Rough figures, taken from calculations and perturbed at random

o-HfO2 [Pca2_1, no. 29], Mg(Hf)-Ti(Hf) associate by approximate DFT-HSE06 (remark: the host may rearrange around Mg_Hf–Ti_Hf(0); the host may rearrange around Mg_Hf(0)) -> pairing energy (neutral pair from neutral constituents, positive if bound) 0.4 eV